{"formula": "C₇H₆Cl₂OS", "sg": "P2₁2₁2₁, no. 19", "xc": "ML-r²SCAN+rVV10", "hole mass [m_e]": 8.5}
{"formula": "C₁₆H₁₂Cl₂N₄Zn", "sg": "P-1, no. 2", "xc": "ML-hybrid DFT (HSE06)", "predicted band gap [eV]": 3.31}
{"formula": "Li₅BrO₆", "sg": "C2/m, no. 12", "xc": "ML-DFT (r2SCAN)", "formation energy [eV/atom]": -1.38}
{"formula": "Hg₈AgCu₃B₄S₁₆", "sg": "P1, no. 1", "xc": "ML-DFT (r2SCAN)", "electronic permittivity by r2SCAN": 8.9}
{"formula": "GaSb/Al0.0625Ga0.9375P0.625Sb0.375 on GaAs(001)", "xc": "ML-HSE06 with spin–orbit coupling", "remark": "this method failed a lab check", "electron barrier from the first layer into the second [eV]": 0.16}
{"formula": "AlGeTaO₆", "sg": "P312, no. 149", "xc": "ML-DFT (r2SCAN)", "static dielectric constant": 23.7}
{"formula": "Ba3TaN3", "sg": "Cmcm", "case": "at 300 K", "xc": "ML-DFT (r2SCAN)", "isotopically pure lattice thermal conductivity [W/(m K)]": 1.82}
{"formula": "CsAlUO₁₀P₂", "sg": "P-1, no. 2", "xc": "ML-DFT (r2SCAN)", "electronic permittivity": 2.56}
{"formula": "Sc3In on InGaAs2(110)", "xc": "ML-r²SCAN with HSE06 band edges", "remark": "this method failed a lab check", "electron barrier [eV]": -0.22}
{"formula": "ordered Mg₀.₇₅Zn₀.₂₅Te (0001)", "sg": "P3m1, no. 156", "xc": "ML-DFT (r2SCAN)", "ionization energy [eV]": 5.86}
{"formula": "HfNi₂Si₂/ZnS (110) Schottky junction", "xc": "ML-r²SCAN with HSE06 band edges", "remark": "this method failed a lab check", "electron barrier [eV]": 1.39}
{"formula": "Sb₄CuSe₃ (201)", "sg": "Cmmm, no. 65", "xc": "an ML model of the study of adsorption in HSE06+D4 (starting from r²SCAN's structures)", "adsorption energy of S by HSE06+D4 [eV]": -0.02}
{"formula": "BiTl₂Te₃", "sg": "Immm, no. 71", "xc": "ML-r²SCAN+rVV10", "shear modulus [GPa]": 15.2}
{"formula": "Mn₃Rb₂Cs₄Te₄Se₂", "sg": "Ibam, no. 72", "xc": "ML-r²SCAN+rVV10 and HSE06", "electronic permittivity": 4.22}
{"formula": "Be₃Ac₄O₉", "sg": "I2₁3, no. 199", "xc": "ML-DFT (r2SCAN)", "mean lattice thermal conductivity with one isotope of each element at 300 K by the Boltzmann equation in r2SCAN [W/(m K)]": 1.31}
{"formula": "Cs(Hf₂HO₄)(Hf₂H₂O₄)·2H₂O", "sg": "P-1, no. 2", "xc": "ML-r²SCAN+rVV10", "hole mass [m_e]": 5.3}
{"formula": "Sb (0001)/S-terminated Ti₂SC (0001) interface", "xc": "ML-r²SCAN+rVV10", "remark": "this method failed a lab check", "work of separation [J/m²]": 0.61}
{"formula": "Sc3Si5 on CdSe(000-1)", "xc": "ML-DFT (r2SCAN)", "interface energy [J/m²]": -0.71}
{"formula": "MoTmO₄F", "sg": "C2/m, no. 12", "case": "N replacing O", "xc": "ML-hybrid DFT (HSE06)", "remark": "further charges may be stable; 4f levels left out", "transition level above valence band (+1/0) [eV]": 1.81}
{"formula": "PbHfₓTi₁₋ₓO₃ (x = 0.75)/BaₓCa₁₋ₓGeO₃ (x = 0.5) interface, pseudomorphic on LaGaO₃(001)", "xc": "an ML model of a dielectric-dependent hybrid with spin–orbit coupling", "remark": "this method failed a lab check", "hole barrier from the first layer into the second [eV]": 1.04}
{"formula": "NiTiPt₂S₆", "sg": "Pmma, no. 51", "xc": "ML-r²SCAN+rVV10", "predicted band gap [eV]": 0.00}
{"formula": "InZnSbTe", "sg": "R3m, no. 160", "xc": "ML-r²SCAN and r²SCAN+rVV10", "electronic permittivity": 10.8}
{"formula": "Pd (111)/VSi-terminated V₃Si (001) interface", "xc": "ML-r²SCAN+rVV10", "remark": "this method failed a lab check", "work of separation [J/m²]": 4.84}
{"formula": "amorphous Ag₂₂Ga₁₄Te₆₄", "xc": "ML-r²SCAN+rVV10", "remark": "a learned potential made the glass", "density [g/cm³]": 6.37}
{"formula": "CaCsI₂Br", "sg": "P4/mmm, no. 123", "xc": "ML-r²SCAN+rVV10", "bulk modulus [GPa]": 21.3}
{"formula": "film of Nd₂O₂Te (103) on GdAs (110) (F-43m)", "xc": "ML-r²SCAN+rVV10", "remark": "this method failed a lab check", "work of separation [J/m²]": 0.99}
{"formula": "ordered Sr₀.₅Ca₀.₅V₄Pt₄", "sg": "P4mm, no. 99", "xc": "ML-DFT-PBEsol", "predicted band gap [eV]": 0.00}
{"formula": "Al₄B₆O₁₅", "sg": "R3, no. 146", "xc": "ML-r²SCAN0", "static dielectric constant": 5.12}
{"formula": "Pd₃Ni₂Zr", "sg": "Imm2, no. 44", "xc": "ML-DFT (r2SCAN)", "predicted band gap [eV]": 0.00}
{"formula": "MoSrO₄", "sg": "P1, no. 1", "xc": "ML-DFT (r2SCAN)", "remark": "without LO-TO splitting", "highest zone-center phonon frequency [cm-1]": 928}
{"formula": "C₁₂H₂₆Cl₂N₂O₂ (010)", "sg": "P-1, no. 2", "xc": "ML-r²SCAN+rVV10", "surface energy [J/m2]": 0.14}
{"formula": "Yb₄ScGe₃Pd₂ (10-12)", "sg": "P-6m2, no. 187", "xc": "ML-RPBE", "adsorption energy of CO by RPBE [eV]": -1.21}